Machine-learning estimates for known or invented materials (not simulated directly).

- Tl3Ba2MnF9 (P-3m1): ML-r²SCAN+U hole mass (in the ab plane) 9 m_e
- Li2Pb(ScO3)2 (R-3): ML-r²SCAN hole mass (in the ab plane) 2.8 m_e
- ordered Cs0.8Rb0.2Cl (R-3m): ML-r²SCAN+rVV10 hole mass (in the ab plane) 6 m_e
- Be3MoS6 (R3): ML-r²SCAN hole mass (in the ab plane) 0.9 m_e
- Cu3TeS3F (R3m): ML-r²SCAN hole mass (in the ab plane) 0.8 m_e
- AgPdRuF6 (P-31c): ML-r²SCAN hole mass (in the ab plane) 10 m_e
- Pd2SeBr2 (I41/amd): ML-r²SCAN+rVV10 hole mass (in the ab plane) 2.0 m_e
- KRb3Al12Ge8O36 (P6_3/mmc): ML-r²SCAN hole mass (in the ab plane) 4 m_e
- CaPd(NdO3)2 (R-3): ML-r²SCAN hole mass (in the ab plane) 2.4 m_e
- YTeF (P4/nmm): ML-r²SCAN hole mass (in the ab plane) 0.30 m_e
- Li2PdCl6 (P-31m): ML-r²SCAN+rVV10 hole mass (in the ab plane) 4 m_e
- Cs4H2S (I-42d): ML-r²SCAN+rVV10 hole mass (in the ab plane) 5 m_e
- ZnVTaO6 (P-31c): ML-r²SCAN+U hole mass (in the ab plane) 2.7 m_e
- MgGe3Br8 (R-3m): ML-r²SCAN+rVV10 hole mass (in the ab plane) 1.9 m_e
- MgAl2SnN4 (I-42m): ML-r²SCAN hole mass (in the ab plane) 1.5 m_e
- GaCrCl6 (P-31c): ML-r²SCAN+U hole mass (in the ab plane) 8 m_e
- Rb3Mg2CaCl9 (P-3m1): ML-r²SCAN+rVV10 hole mass (in the ab plane) 2.3 m_e
- CaLa2S2Cl4 (I4/mmm): ML-r²SCAN hole mass (in the ab plane) 0.9 m_e
- ordered K0.75Rb0.25H (P4_2/ncm): ML-r²SCAN+rVV10 hole mass (in the ab plane) 1.8 m_e
- MnBi2S2F4 (I4/mmm): ML-r²SCAN hole mass (in the ab plane) 1.0 m_e
- GaCrSbO6 (P4_2nm): ML-r²SCAN hole mass (in the ab plane) 2.8 m_e
- NH4Sb4F13 (I-4): ML-r²SCAN hole mass (in the ab plane) 7 m_e
- Lu3Sc5HfO14 (P321): ML-r²SCAN hole mass (in the ab plane) 8 m_e
- EuCuWO6 (P-31c): ML-r²SCAN hole mass (in the ab plane) 5 m_e
- Cu3V4O12 (R-3): ML-r²SCAN+U hole mass (in the ab plane) 4 m_e
- CsRbYF6 (P3m1): ML-r²SCAN hole mass (in the ab plane) 16 m_e
- Li2Sc7InCl14 (P-4): ML-r²SCAN hole mass (in the ab plane) 7 m_e
- Ba3Cu2Sc2O5S2 (I4/mmm): ML-r²SCAN hole mass (in the ab plane) 0.9 m_e
- BaAg2O4 (I4_1/a): ML-r²SCAN hole mass (in the ab plane) 7 m_e
- KPbScCl6 (P-31c): ML-r²SCAN+rVV10 hole mass (in the ab plane) 13 m_e
- RbSc(SeO3)2 (P6_3mc): ML-r²SCAN hole mass (in the ab plane) 4 m_e
- Cs2KAlH6 (R-3m): ML-r²SCAN hole mass (in the ab plane) 1.9 m_e